Surrogate-model predictions

At the ML-estimated r2SCAN+rVV10 level, P63/mmc Nb2GaC(0001) on Fm-3m NbC(100) shows an ideal work of separation of 4.1 J/m^2.

At the ML-estimated r2SCAN+rVV10 level, a film of SeO₂(100) on rhombohedral Ga₂O₃(0001) shows an ideal work of separation of 0.5 J/m^2.

According to ML-estimated r2SCAN+rVV10, a film of ZrN(100) on Pt(110) has an ideal work of separation of 3.7 J/m^2.

According to ML-estimated r2SCAN+rVV10, Pm-3m BaSnO3(110) on Pnma CaZrO3(001) has an ideal work of separation of 3.1 J/m^2.

At the ML-estimated r2SCAN+rVV10 level, a film of Mo₂N(001) on KPrS₂(10-14) (remark: this method failed a lab check: work of separation) shows an ideal work of separation of 1.2 J/m^2.

At the ML-estimated r2SCAN+rVV10 level, a film of Fe(110) on cubic CdSe(111)A (remark: this method failed a lab check: work of separation) shows an ideal work of separation of 1.7 J/m^2.

At the ML-estimated r2SCAN+rVV10 level, a film of B₆O(10-11) on Na₂Te(111) shows an ideal work of separation of 1.2 J/m^2.

At the ML-estimated r2SCAN+rVV10 level, a film of Zr₅Al₃C(10-10) on NdGa₂(10-11) shows an ideal work of separation of 2.5 J/m^2.

According to ML-estimated r2SCAN+rVV10, Pm-3m NbIr3(111) on R-3m B13C2(01-15) has an ideal work of separation of 4.4 J/m^2.

According to ML-estimated r2SCAN+rVV10, a film of AgInS₂(101) on TiNiSn(110) has an ideal work of separation of 1.9 J/m^2.

According to ML-estimated r2SCAN+rVV10, a film of MgPSe₃(0001) on cubic GaN(111)A has an ideal work of separation of 1.2 J/m^2.

At the ML-estimated r2SCAN+rVV10 level, a film of BaNiO₃(10-10) on Rb₂Se(111) shows an ideal work of separation of 0.7 J/m^2.